Estimated by a model fitted to DFT

[surrogate r²SCAN+rVV10] baddeleyite-structured hafnium oxide (−111)/zinc(0001) interface (remark: this method failed a lab check: a work of adhesion's change between two substrates): work of separation W_sep = 0.65 J m-2
[surrogate r²SCAN+rVV10] magnesium fluoride (110)/lithium(110) interface (remark: this method failed a lab check: a work of adhesion's change between two substrates): work of separation W_sep = 0.81 J m-2
[surrogate r²SCAN+rVV10] Ir3Si(101)/HoMg(100) junction: work of separation W_sep = 4.27 J m-2
[surrogate r²SCAN+rVV10] magnesium hydride (110)/tetragonal germanium dioxide (110) junction: work of separation W_sep = 2.2 J m-2
[surrogate r²SCAN+rVV10] P-3m1 Cs2PtC2(11-20) on P4/ncc Sr3SiO5(110): work of separation W_sep = 0.9 J m-2
[surrogate r²SCAN+rVV10] yttrium monosilicide (111)/gallium borate (10-11) junction (remark: this method failed a lab check: work of separation): work of separation W_sep = 1.65 J m-2
[surrogate r²SCAN+rVV10] rutile-structured titanium dioxide (101)/rhodium(001) interface (remark: this method failed a lab check: a work of adhesion's change between two substrates): work of separation W_sep = 1.85 J m-2
[surrogate r²SCAN+rVV10] Fd-3m Si(111) on P42/mnm Bi2MgO6(110): work of separation W_sep = 5.5 J m-2
[surrogate r²SCAN+rVV10] P63/mmc Ta2GaC(0001) on P-3m1 PdTe2(0001): work of separation W_sep = 2.71 J m-2
[surrogate r²SCAN+rVV10] zirconium nitride (100)/iron platinum (001) junction: work of separation W_sep = 2.61 J m-2
[surrogate r²SCAN+rVV10] LuRh2(110)/aluminum(100) junction: work of separation W_sep = 4.27 J m-2
[surrogate r²SCAN+rVV10] bcc tungsten(110)/tantalum monoboride (010) junction: work of separation W_sep = 6.37 J m-2
[surrogate r²SCAN+rVV10] Pm-3m FeCo(110) on R-3m BaSiF6(10-10) (remark: this method failed a lab check: work of separation): work of separation W_sep = 0.37 J m-2
[surrogate r²SCAN+rVV10] dimolybdenum nitride (001)/TiRu(110) junction: work of separation W_sep = 4.15 J m-2
[surrogate r²SCAN+rVV10] BaPd(010)/platinum(110) junction: work of separation W_sep = 2.48 J m-2
[surrogate r²SCAN+rVV10] R-3 CrCl3(0001) on 4H SiC(0001)A: work of separation W_sep = 0.54 J m-2